cubic HfC in Fm3̄m, cubic by ML-r²SCAN => electron-phonon resistivity at 300 K 13.9 uOhm cm
amorphous Zr₀.₈Nb₀.₂O₁.₈N₀.₂/4H-SiC insulator-semiconductor interface by ML-r2SCAN with hybrid band edges (remark: a learned potential made the glass; this method failed a lab check) => electron barrier height -0.25 eV
K2LiAlP2 in Ibam, (010) surface by ML-r²SCAN => γ_surf 0.24 J m-2
cubic Pt₃Si in Fm3̄m, cubic, (110) slab by an ML model of the study of adsorption in HSE06+D4 (starting from r2SCAN's structures) => HSE06-D4 adsorption energy of CO -1.92 eV
orthorhombic LiHo₃O₅ in Immm, orthorhombic by ML-r²SCAN => high-frequency relative permittivity 3.72
amorphous As₁₄Se₇₇Si₉ by an ML model of a learned potential => density (d) 3.87 g/cm³
RbK3Cu2P2 in Pm by ML-r2SCAN+rVV10 => incompressibility 26.8 GPa
hexagonal YInO₃ in P6₃cm, hexagonal, N_O by ML-r2SCAN with HSE06 band edges (remark: further charges may be stable) => (0/−1) CTL above the VBM 1.96 eV
trigonal Ta₂As₂Ir₁₀Ru₃ in P3̄1m, trigonal, (0001) slab by ML-r2SCAN+rVV10 => γ_surf 0.76 J m-2
Si₁₋ₓGeₓ (x = 0.03125)/Ge heterostructure, coherently strained to (001)-oriented Si₀.₅Ge₀.₅ by ML-HSE06 + spin-orbit coupling (remark: this method failed a lab check) => conduction band discontinuity ΔEc (positive if higher in the second layer) 0.66 eV
amorphous As74Sc18La8 oxide by an ML model of a learned potential => density (d) 3.86 g/cm³
trigonal BaNbSbO₆ in P3̄1c, trigonal, Sn_Sb by ML-HSE06 (remark: further charges may be stable) => (0/−1) CTL above the VBM 0.96 eV
AlSb/InₓGa₁₋ₓAs (x = 0.5) heterostructure, coherently strained to (110)-oriented InAs₀.₉₃₇₅Sb₀.₀₆₂₅ by ML-HSE06 + spin-orbit coupling (remark: this method failed a lab check) => conduction band discontinuity ΔEc (positive if higher in the second layer) -1.43 eV
I-4 ZnGa2Se4(100) on F-43m AlP(110) by ML-r2SCAN+rVV10 with HSE06 band edges => valence band discontinuity ΔEv (positive if higher in the film) 0.04 eV
amorphous As₄₂Ge₂₂Te₃₆ by ML-r2SCAN+rVV10 (remark: a learned potential made the glass) => mass per unit volume 5.17 g/cm³
H in Pt at 800 K by ML-r²SCAN => GB segregation free energy -0.12 eV